Surrogate-model predictions

Calculations on P-3m1 CaMg2As2(0001) on R-3m Bi2GeTe4(0001) with ML-estimated r2SCAN+rVV10 yield a work of separation per unit area of 0.51 J/m². With ML-estimated r2SCAN+rVV10, we obtain for Fm-3m PbTe(110) on P4/nmm BaHBr(001) a work of separation per unit area of 0.36 J/m². Calculations on the orthorhombic Ti<sub>3</sub>B<sub>4</sub>(001)/body-centered cubic Mo(100) interface with ML-estimated r2SCAN+rVV10 yield a work of separation per unit area of 6.61 J/m². With ML-estimated r2SCAN+rVV10, we obtain for the orthorhombic Cu<sub>2</sub>SnTe<sub>3</sub>(121)/orthorhombic GdScO<sub>3</sub>(110) interface (remark: this method failed a lab check: work of separation) a work of separation per unit area of 0.76 J/m². Calculations on the pyrochlore Bi<sub>2</sub>Ir<sub>2</sub>O<sub>7</sub>(110)/orthorhombic TiSi(110) interface with ML-estimated r2SCAN+rVV10 yield a work of separation per unit area of 3.71 J/m². Calculations on the monoclinic Pd<sub>5</sub>B<sub>2</sub>(100)/monoclinic ZrS<sub>3</sub>(001) interface with ML-estimated r2SCAN+rVV10 (remark: this method failed a lab check: work of separation) yield a work of separation per unit area of 1.12 J/m². Calculations on the orthorhombic Ta<sub>5</sub>B<sub>6</sub>(010)/tetragonal AgYTe<sub>2</sub>(001) interface with ML-estimated r2SCAN+rVV10 (remark: this method failed a lab check: work of separation) yield a work of separation per unit area of 1.12 J/m². With ML-estimated r2SCAN+rVV10, we obtain for the orthorhombic NiSi(001)/rhombohedral RbErO<sub>2</sub>(10-14) interface (remark: this method failed a lab check: work of separation) a work of separation per unit area of 1.43 J/m². Calculations on the orthorhombic TiSi(110)/face-centered cubic Au(100) interface with ML-estimated r2SCAN+rVV10 yield a work of separation per unit area of 2.66 J/m². With ML-estimated r2SCAN+rVV10, we obtain for the orthorhombic Ta<sub>5</sub>B<sub>6</sub>(010)/orthorhombic Pt<sub>3</sub>Ge<sub>2</sub>(100) interface a work of separation per unit area of 4.41 J/m². With ML-estimated r2SCAN+rVV10, we obtain for the K(110)/MoB<sub>2</sub>(10−14) interface (remark: this method has passed no lab check, and failed one on pairs that react) an interface separation energy of 1.3 J/m². With ML-estimated r2SCAN+rVV10, we obtain for the Zn(0001)/HfSiO<sub>4</sub>(100) interface (remark: this method failed a lab check: a work of adhesion's change between two substrates) an interface separation energy of 0.54 J/m². With ML-estimated r2SCAN+rVV10, we obtain for the hexagonal Pm(0001)/rhombohedral CaCO<sub>3</sub>(0001) interface (remark: this method failed a lab check: work of separation) a work of separation per unit area of 1.06 J/m². With ML-estimated r2SCAN+rVV10, we obtain for Fm-3m PbSe(100) on Fm-3m CdO(100) a work of separation per unit area of 0.75 J/m². Calculations on the cubic YbHg(100)/trigonal HfTe<sub>2</sub>(0001) interface with ML-estimated r2SCAN+rVV10 yield a work of separation per unit area of 1.52 J/m². Calculations on Fd-3m PrMg2(111) on R-3m Y2C(10-14) with ML-estimated r2SCAN+rVV10 yield a work of separation per unit area of 1.5 J/m². Calculations on the cubic CaF<sub>2</sub>(110)/rhombohedral AgInO<sub>2</sub>(01-12) interface with ML-estimated r2SCAN+rVV10 yield a work of separation per unit area of 0.75 J/m². With ML-estimated r2SCAN+rVV10, we obtain for Fm-3m Ir(100) on Cmcm Pd3S(001) a work of separation per unit area of 3.56 J/m². Calculations on the cubic V<sub>3</sub>Sn(111)/cubic LaSn<sub>3</sub>(111) interface with ML-estimated r2SCAN+rVV10 yield a work of separation per unit area of 2.77 J/m². With ML-estimated r2SCAN+rVV10, we obtain for the cubic AuZn(111)/rhombohedral Bi(0001) interface a work of separation per unit area of 1 J/m². With ML-estimated r2SCAN+rVV10, we obtain for the hexagonal PtSn(10-10)/tetragonal YB<sub>4</sub>(100) interface a work of separation per unit area of 2.14 J/m². With ML-estimated r2SCAN+rVV10, we obtain for Fm-3m Li2Te(111) on C2/c NdNbO4(22-1) a work of separation per unit area of 0.72 J/m². Calculations on the hexagonal V<sub>2</sub>AlC(0001)/trigonal Ti<sub>2</sub>O(10-10) interface with ML-estimated r2SCAN+rVV10 yield a work of separation per unit area of 5.42 J/m². Calculations on the cubic Yb(110)/rutile-type IrO<sub>2</sub>(110) interface with ML-estimated r2SCAN+rVV10 yield a work of separation per unit area of 3.8 J/m². With ML-estimated r2SCAN+rVV10, we obtain for the cubic VN(100)/orthorhombic Na<sub>2</sub>PtO<sub>2</sub>(001) interface (remark: this method failed a lab check: work of separation) a work of separation per unit area of 0.66 J/m². With ML-estimated r2SCAN+rVV10, we obtain for the hexagonal Ti<sub>3</sub>Se<sub>4</sub>(10-10)/rhombohedral SrZrN<sub>2</sub>(10-14) interface (remark: this method failed a lab check: work of separation) a work of separation per unit area of 1.6 J/m². With ML-estimated r2SCAN+rVV10, we obtain for the orthorhombic VB(001)/hexagonal LaCu<sub>2</sub>(0001) interface a work of separation per unit area of 3.86 J/m². With ML-estimated r2SCAN+rVV10, we obtain for Fe(110) on Pd2Si(11−21) (Fe2P structure) (remark: this method has passed no lab check, and failed one on pairs that react) an interface separation energy of 3.89 J/m². Calculations on the Zr(0001)/W<sub>2</sub>B(101) interface with ML-estimated r2SCAN+rVV10 (remark: this method has passed no lab check, and failed one on pairs that react) yield an interface separation energy of 5.18 J/m². Calculations on the hexagonal Ti(0001)/Cu3Au-type HfIr<sub>3</sub>(100) interface with ML-estimated r2SCAN+rVV10 yield a work of separation per unit area of 6.87 J/m². Calculations on the orthorhombic YGe<sub>3</sub>(001)/rhombohedral CsICl<sub>2</sub>(11-20) interface with ML-estimated r2SCAN+rVV10 (remark: this method failed a lab check: work of separation) yield a work of separation per unit area of 0.72 J/m². With ML-estimated r2SCAN+rVV10, we obtain for Pm-3m LaZn(110) on C2/m CuAl(10-1) a work of separation per unit area of 2.39 J/m².